# Machine-learning estimates

| compound | space group | case | functional | result |
|---|---|---|---|---|
| BaRh3(0001) slab | R-3m, No. 166 | - | ML-r2SCAN meta-GGA | work function 1.9 eV |
| IrTaO5 | Cmmm, No. 65 | oxygen vacancy diffusion, path: the easiest | ML-r2SCAN on a learned potential's paths | migration barrier 1.4 eV |